About these data: all values are estimated by a machine-learned model of the named method and are neither calculated nor measured. Some random noise has been added.

ML-estimated HSE puts the E_bind for neutral defects (energy released on pairing) for Fe on Ge's site next to Mn on Si's site in zinc-blende SiGe (F-43m, an ordered alloy) at 1.6 eV.
The predicted pairing energy for neutral pair from neutral constituents (positive means attraction) for a Re_Ge-Sb_Ge pair in α-germanium, using ML-estimated HSE, is 1.1 eV.
Estimated association energy (energy cost of separating the pair) for neutral defects for a pair made of Ti in an interstitial position and a substitutional O impurity in diamond cubic silicon (ML-estimated HSE): 2.3 eV.
Checked the ML-estimated HSE association energy for neutral defects (energy released on pairing) for the Ag_{Ge}–Ni_{i} center in zinc-blende SiGe (F-43m, an ordered alloy) and got 1.7 eV.
With ML-estimated HSE, the association energy (positive means attraction) for neutral defects for C on Ge's site next to Ta on Si's site in zinc-blende SiGe (F-43m, an ordered alloy) is 1.6 eV.
Density functional theory with ML-estimated HSE puts the E_bind (neutral pair from neutral constituents, > 0 is attractive) for O on Ge's site next to Sb on Si's site in zinc-blende SiGe (F-43m, an ordered alloy) at 1.16 eV.
The short answer is that the ML-estimated HSE binding energy (positive if they attract) (between neutral defects) for the Fe_i-Mg_Ge associate in α-germanium is about 1.68 eV.
The ML-estimated HSE data give the overall binding energy for the Sn3TeV complex in diamond cubic Si (remark: all defects neutral) as about 5.77 eV.
Turning to a B-for-Si substitution paired with a S-for-Ge substitution in zincblende SiGe (alloy in an ordered configuration), the ML-estimated HSE binding energy (positive if they attract) (between neutral defects) amounts to 1.5 eV.
ML-estimated HSE | the ZnGe2V complex in diamond cubic Si (Fd-3m) | total binding energy (fully separated minus clustered, neutral charge states throughout) | about 2.59 eV
Turning to a complex of a F interstitial defect and a Co interstitial defect in zinc-blende Si0.5Ge0.5 (an ordered alloy), the ML-estimated HSE pairing energy (> 0 is attractive) for neutral pair from neutral constituents amounts to 0.5 eV.
Q: What is the ML-estimated HSE binding energy (positive if they attract) (between neutral defects) for a Cu–Cd defect pair (Cu_i–Cd_Ge) in zinc-blende SiGe (ordered alloy phase)? A: 1.49 eV.
In this work, the interstitial detachment energy (cost of moving the added interstitial far from the cluster, all species neutral) for a dopant-vacancy complex of composition Mg4V in diamond-cubic Ge (Fd-3m) with one nitrogen atom in an interstitial position attached at the ML-estimated HSE level is about 4.64 eV.
Result for a vacancy decorated with one Se and three Te on adjacent substitutional sites in diamond cubic Si (Fd-3m) (remark: all defects neutral), ML-estimated HSE level, overall binding energy: 11.0 eV.
